Within ML-HSE06, CaSr$_{5}$Te$_{6}$ (C2/m) is found to have an ion-clamped dielectric constant of 5.39.

Within ML-r²SCAN, Ba$_{3}$Mg$_{3}$Ge$_{2}$I$_{4}$ (P-6) is found to have a clamped-ion permittivity ε$_{∞}$ computed with the r2SCAN functional of 7.27.